ML-r2SCAN gives SrLaCu3Sn6 (Cmcm) an estimated band gap of 0.00 eV.
ML-r2SCAN gives KYBe2Si3O10 (P21/c) an electron effective mass m* of 0.53 m0.
an ML model of a learned potential predicts that amorphous Sb22Te78 has a mass density ρm of 6.09 g/cm^3.
ML-r2SCAN+rVV10 predicts that C6H12ZnO14P2 (P-1) has an electron effective mass m* of 7.1 m0.